Learned estimates of DFT results for materials that may not exist (not simulated directly):

ML-r2SCAN predicts that Ba₂B₂O₅ (barium pyroborate) (P-1) has an estimated energy gap of 4.53 eV.

ML-r2SCAN predicts that the hafnium zirconium nitride HfZr₃N₂ (P-3m1) (remark: without LO-TO splitting) has a highest phonon wavenumber at q = 0 (without LO–TO splitting) of 532 cm^-1.

ML-r2SCAN predicts that the magnesium tantalum nitride MgTa₂N₃ (P6₃/mcm) has an isotopically pure average lattice thermal conductivity at 300 K (r2SCAN, BTE) of 46 W m-1 K-1.

ML-r2SCAN+rVV10 gives the Ca₇Mg₂Sb₂Te₆(10-11) surface (P-3m1) an IP of 4.24 eV.